Estimates for ideal, clean interfaces

ML-estimated r2SCAN+rVV10 predicts that MoO2(101) (P42/mnm)/V2AlC(0001) (P63/mmc) has a work per unit area to separate the interface into two free surfaces of 4.13 J m⁻².

ML-estimated r2SCAN+rVV10 gives P63/mcm Ta5N6(10-10) on P4132 Ta3Al2C(100) a work per unit area to separate the interface into two free surfaces of 4.15 J m⁻².

ML-estimated r2SCAN+rVV10 predicts that a film of La(001) on SnO2(110) (remark: this method failed a lab check: a work of adhesion's change between two substrates) has a reversible work per unit area to separate the interface into two free surfaces of 3.47 J m⁻².

ML-estimated r2SCAN+rVV10 predicts that Nb3Si2(100) (P4/mbm)/Bi2MgO6(100) (P42/mnm) (remark: this method failed a lab check: work of separation) has a work per unit area to separate the interface into two free surfaces of 5.7 J m⁻².

ML-estimated r2SCAN+rVV10 predicts that InBi(001) (P4/nmm)/TaMoN(001) (P4/nmm) has a work per unit area to separate the interface into two free surfaces of 0.91 J m⁻².

ML-estimated r2SCAN+rVV10 gives CaSe(100) (Fm-3m)/NaCl(100) (Fm-3m) a work per unit area to separate the interface into two free surfaces of 0.23 J m⁻².

ML-estimated r2SCAN+rVV10 predicts that SmRh(111) (Pm-3m)/WC(10-11) (P-6m2) has a work per unit area to separate the interface into two free surfaces of 3.69 J m⁻².

ML-estimated r2SCAN+rVV10 gives W2B(211) (I4/mcm)/Li(100) (Im-3m) a work per unit area to separate the interface into two free surfaces of 2.46 J m⁻².

ML-estimated r2SCAN+rVV10 predicts that Li(100) (Im-3m)/Ca(100) (Fm-3m) has a work per unit area to separate the interface into two free surfaces of 0.87 J m⁻².

ML-estimated r2SCAN+rVV10 gives P63/mmc Zn(10-10) on R-3c Al2O3(0001) (remark: this method failed a lab check: work of separation) a work per unit area to separate the interface into two free surfaces of 0.93 J m⁻².

ML-estimated r2SCAN+rVV10 gives a film of V(110) on CoSi2(110) (remark: this method has passed no lab check, and failed one on pairs that react) a reversible work per unit area to separate the interface into two free surfaces of 4.64 J m⁻².

ML-estimated r2SCAN+rVV10 predicts that F-43m BeSe(110) on Ima2 Ba2In2O5(100) has a work per unit area to separate the interface into two free surfaces of 1.45 J m⁻².